Estimates, from a fitted model

Columns: ML-estimated high-frequency dielectric constant; ML-estimated linear thermal expansion coefficient [10⁻⁶/K]; ML-estimated mean atomic volume [Å³]
Ge2Sb2Te4S: 32.2, 17.4, 28.2
Mn7O12Te (Cm): 4.59, 9.6, 11.24
InKO2: 3.53, 13.7, 14.34
Al0.95In0.05N: 4.27, 4.0, 10.68
Ba4Zr3O10: 4.23, 8.8, 15.71
MgP2 (I4122): 7.1, 4.3, 21.6
Cr4KLi3O8: 4.28, 12.9, 9.71
MnBi0.1Sb1.9Te4: 30.2, 15.9, 30.4
In6Gd3As5P4: 11.8, 8.4, 25.2
Mg1.1Cd0.9Si: 16.9, 14.5, 21.2
V4SnS8: 12.7, 12.9, 18.09
Rb2CaSe2O6: 2.91, 28.4, 17.46
Tl2Zn3Se4: 7.5, 15.3, 25.0
Eu2H3Cl0.8Br0.2: 5.3, 21.2, 16.71
Y2Sr2O5: 3.61, 10.7, 15.68
YbYO3: 3.72, 7.9, 13.86
Hg0.9Cd0.1S: 7.8, 8.7, 24.7
Sr3N2: 6.0, 15.6, 22.8
Ta6Lu4S21 (I213): 8.8, 10.2, 21.6
La2MnCuO6: 6.7, 11.3, 11.77
NdTa0.95Nb0.05O4: 4.48, 8.8, 13.22
Hf6PrN9 (Cmcm): 8.6, 6.9, 12.65
CrZnGeP3: 14.7, 8.8, 17.45
MgGd2O4: 4.07, 11.0, 13.02